Estimates, from a fitted model

Each compound, then its ML-estimated elastic constant c11 [GPa]
Be2PdO4: 340
Ce0.65Eu0.35: 24
CaW0.48Mo0.52O4: 150
YCd9P7: 110
CrCoPd0.02Ni0.98: 250
CaCo6: 180
Fe0.74Ni0.26: 160
KCaF3: 110